Neural-network predictions for materials that may not exist.

ML-G0W0 with spin-orbit coupling run on Ba2 Ge1 Pb1 S5 in P2₁ finished: predicted band gap E_g = 3.19 eV
ML-HSE06 run on Bi1 Nb3 Ni1 O13 Sr3 in P3₁ finished: predicted band gap E_g = 4.15 eV
ML-HSE06 run on Br1 Cl2 Rb1 Sn1 in P2₁/m finished: predicted band gap E_g = 3.48 eV
ML-HSE06 run on Ca1 Ga2 Ge2 O2 S8 Sr1 in C2 finished: predicted band gap E_g = 3.37 eV
ML-HSE06 run on Ac6GePb6I14 in Pna21 finished: predicted band gap E_g = 0.96 eV
ML-HSE06 run on B12 N15 Sc1 Ti18 Y2 in P2₁/c finished: predicted band gap E_g = 0.00 eV
ML-GW (G0W0@r²SCAN) run on Ba2 Bi2 O2 Te3 in C2/m finished: predicted band gap E_g = 1.64 eV
ML-HSE06 run on Ge2B2S7 in C2/m finished: predicted band gap E_g = 2.11 eV
ML-HSE06 run on Bi1 Cu2 O6 V1 in P1̄ finished: predicted band gap E_g = 3.16 eV
ML-HSE06 run on Cl7 Nb3 O1 in P3m1 finished: predicted band gap E_g = 1.74 eV
ML-HSE06 run on Al1 As3 Ca3 in Cmce finished: predicted band gap E_g = 1.62 eV
ML-HSEsol run on Cr1 O4 Pt1 in Pmmn finished: predicted band gap E_g = 1.16 eV
ML-G0W0 with spin-orbit coupling run on O8 Pb1 Ti3 in Immm finished: predicted band gap E_g = 2.81 eV
ML-HSE06 run on Ga1 Rb1 Se3 Sr1 in Pbca finished: predicted band gap E_g = 2.99 eV
ML-HSE06 run on Sc3CrO6 in Ia-3 finished: predicted band gap E_g = 4.38 eV
ML-HSE06 run on Li4ZnGe2Te3Se4 in C2 finished: predicted band gap E_g = 2.26 eV
ML-HSE06 run on Fe5 S8 in P2 finished: predicted band gap E_g = 0.58 eV
ML-HSE06 run on CAS2 (CaAl₂Si₂O₈) in P3̄c1 finished: predicted band gap E_g = 6.64 eV
ML-HSE06 run on Al3 Be2 Cu5 Sc1 Y1 in C2 finished: predicted band gap E_g = 0.00 eV
ML-HSE06 run on As2 Mo1 O8 in P2₁ finished: predicted band gap E_g = 3.90 eV
ML-HSE06 run on Ba2 Mn4 O12 Sn1 in R3 finished: predicted band gap E_g = 3.71 eV
ML-HSE06 run on Sc2V2C7 in P1 finished: predicted band gap E_g = 0.00 eV
ML-HSE06 run on Ba1 Mg3 O4 in Pmmn finished: predicted band gap E_g = 4.62 eV
ML-HSE06 run on As1 I3 K2 Na4 in P3̄m1 finished: predicted band gap E_g = 1.79 eV
ML-HSE06 run on Al8 C1 O3 P4 in P3̄ finished: predicted band gap E_g = 0.31 eV
ML-HSE06+D3 run on Bi6 Ge2 O21 Si4 in R3̄m finished: predicted band gap E_g = 4.36 eV
ML-HSE06 run on Ba9 O2 Sn3 in P3̄m1 finished: predicted band gap E_g = 0.00 eV
ML-HSE06 run on As4 In1 K2 V1 in P1̄ finished: predicted band gap E_g = 1.18 eV
ML-HSE06 run on YLuTi2O7 in P-1 finished: predicted band gap E_g = 4.68 eV
ML-HSE06 run on Yb3V4As30Ir12W2 in Cc finished: predicted band gap E_g = 0.11 eV
ML-HSE06 run on PtTeBr2 in P-1 finished: predicted band gap E_g = 1.29 eV
ML-HSE06 run on Ag4 As4 Cs3 Na2 Rb3 in P321 finished: predicted band gap E_g = 1.58 eV